Rough figures, taken from calculations and perturbed at random

- o-hafnium oxide (Pca2_1), substitutional tantalum on the hafnium site neighboring substitutional yttrium on the hafnium site: approximate HSE06 acceptor ionization energy (0/−1) 4.58 eV